Values estimated by a neural network for real and hypothetical materials (not simulated directly)

NaGdSi2N4 (#82) / ML-DFT (r2SCAN) / formation energy -1.3 eV per atom
Co56Fe22Nb19B3 amorphous alloy / ML-DFT (r2SCAN) (remark: a learned potential made the glass) / formation energy 0.1 eV/atom
WZnCu4 (#156) / ML-DFT (r2SCAN) / bulk modulus 175 GPa
P4/nmm BiOI(001) on R-3 MnTiO3(01-12) / ML-r²SCAN+rVV10 with HSE06 band edges / valence offset (film less substrate) -1.2 eV
Ge0.875Sn0.125/Si0.375Ge0.625 on GaAs(001) / ML-HSE06 with spin–orbit coupling (remark: this method failed a lab check) / electron barrier from the first layer into the second 0.0 eV
KTaxNb1−xO3 (x = 0.25)/Sr0.5Pb0.5Zr0.5Ge0.5O3 on YLuO3(001) / an ML model of a dielectric-dependent hybrid with spin–orbit coupling (remark: this method failed a lab check) / electron barrier from the first layer into the second 2.1 eV
Pb3BiAuS5 (Cm), S migration by the vacancy mechanism, charge: -2, path: the easiest / ML-HSE06 on a learned potential's paths / migration barrier 0.8 eV
monolayer GeSe on Pd(110) / ML-r²SCAN+rVV10 with HSE06 band edges (remark: this method failed a lab check) / electron barrier 1.0 eV
Rb5Na15Au4O12 (#72) / ML-DFT (r2SCAN) / electron effective mass 1.0 electron masses
Ni3Ta2C5 (#12) / ML-DFT (r2SCAN) / shear modulus 121 GPa
MgCu5 (Cmmm) / ML-r²SCAN, from the Fermi surface / mean plasma frequency 8.4 eV
Ag2GaTe3 (#9) / ML-DFT (LDA) / shear modulus 10 GPa
ZrCr2 on InGaAs2(001) / ML-r²SCAN with HSE06 band edges (remark: this method failed a lab check) / electron barrier -0.1 eV
SiC (#160), Si-site N, in the growth that favours it most / ML-r²SCAN with HSE06 band edges (remark: further charges may be stable) / formation energy with Fermi level in mid gap 6.8 eV
Ag2CrO4 (#62), O monovacancy / ML-DD-RSH-CAM (remark: further charges may be stable) / transition level above valence band (+1/0) 1.8 eV
Na4BaCl6 (#63) / ML-DFT (r2SCAN) / hole mass 3 m_e